Machine-learning estimates, not calculations

Crystal, Method, Remark, Interfacial work of separation [J/m^2]
Immm Nb3B4(001) on Pnma Ni3B(001), ML-estimated r2SCAN+rVV10, -, 5.22
Fd3̄m LaRh₂(110)/Pm3̄m PrMg(100) interface, ML-estimated r2SCAN+rVV10, -, 3.08
Pm3̄m YPt₃(111)/P3̄m1 SrMg₂As₂(0001) interface, ML-estimated r2SCAN+rVV10, this method failed a lab check: work of separation, 1.67
P6222 CrSi2(10-10) on Fm-3m CaSe(100), ML-estimated r2SCAN+rVV10, -, 1.26
P6̄2m TaN(112̄0)/P4/mmm TiAlN₂(001) [rock salt (100)] interface, ML-estimated r2SCAN+rVV10, -, 3.88
I4₁/amd YSi₂(001)/Pm3̄m YAg(110) interface, ML-estimated r2SCAN+rVV10, -, 2.34
Pmmn Cu3Al(001) on Pm-3m MgAu(110), ML-estimated r2SCAN+rVV10, -, 2.26
Pm-3m KZnF3(110) on Fddd Sc2Te3(001), ML-estimated r2SCAN+rVV10, -, 0.98
Pm3̄m HoHg(100)/P6̄m2 ZrTe(101̄1) interface, ML-estimated r2SCAN+rVV10, -, 2.43
Pnma SrCO₃(101)/P4₃2₁2 ZnP₂(001) interface, ML-estimated r2SCAN+rVV10, -, 0.78
Cmcm YBO₃(100)/I4₁/a SrAu₂O₄(112) interface, ML-estimated r2SCAN+rVV10, -, 1.69
P-3m1 La2O3(0001) on R-3 CrGeTe3(0001), ML-estimated r2SCAN+rVV10, -, 0.46
Sr(001) on SrMoO3(110) (cubic perovskite structure), ML-estimated r2SCAN+rVV10, "this method has passed no lab check, and failed one on pairs that react", 1.39
Fm3̄m Co₂MnAl(111)/P6̄m2 TaN(101̄0) interface, ML-estimated r2SCAN+rVV10, -, 3.41
Pm-3m TaIr3(100) on Fd-3m LuRh2(100), ML-estimated r2SCAN+rVV10, -, 5.21
P63/mmc C(0001) on P4/nmm LaCuOSe(101), ML-estimated r2SCAN+rVV10, this method failed a lab check: work of separation, 0.36
Cmcm Sr₃Sn₂O₇(100)/I4/mcm RbN₃(112) interface, ML-estimated r2SCAN+rVV10, -, 0.48
P6₃/mmc PdTe(101̄0)/Pm3̄m ZrRh₃(100) interface, ML-estimated r2SCAN+rVV10, -, 2.58
Pm3̄m Ca₃PN(110)/I4̄2d CuGaS₂(101) interface, ML-estimated r2SCAN+rVV10, -, 1
Pm-3m HoTl(100) on Immm V3B4(001), ML-estimated r2SCAN+rVV10, -, 3.53
Pm3̄m ScPt₃(111)/Pm3̄n V₃Si(111) interface, ML-estimated r2SCAN+rVV10, -, 4.23
P2₁/m Ir₄Si₅(101̄)/Fd3̄m Bi₂Ru₂O₇(111) interface, ML-estimated r2SCAN+rVV10, -, 2.55
P63/mmc Zr(10-11) on I4/mmm ZrH2(101), ML-estimated r2SCAN+rVV10, -, 2.88
Imma BaAg2(112) on P-3m1 SnS2(0001), ML-estimated r2SCAN+rVV10, this method failed a lab check: work of separation, 1.08
Pmmn Cu₃Sn(100)/Fd3̄m LuIr₂(110) interface, ML-estimated r2SCAN+rVV10, -, 3.25
Fd3̄m MgAl₂O₄(100)/I4̄2m Cu₂HgGeS₄(001) interface, ML-estimated r2SCAN+rVV10, -, 1.17
Fm3̄m YSe(100)/Fm3̄m Rb₂O(100) interface, ML-estimated r2SCAN+rVV10, this method failed a lab check: work of separation, 0.23
P6₃/mmc Ru(101̄0)/I4̄ Zr₃Te(110) interface, ML-estimated r2SCAN+rVV10, -, 5.2
P6₃/mmc Mg₃BN₃(101̄0)/P4₁2₁2 TeO₂(110) interface, ML-estimated r2SCAN+rVV10, -, 1.47
P6₄22 TaSi₂(101̄1)/C2/m Ta₂Te₃(201̄) interface, ML-estimated r2SCAN+rVV10, -, 0.77
Pm-3m SrMg(110) on Fm-3m Pd(100), ML-estimated r2SCAN+rVV10, -, 3.22
P63/mmc Hf2S(10-10) on I41/amd MoB(001), ML-estimated r2SCAN+rVV10, -, 3.15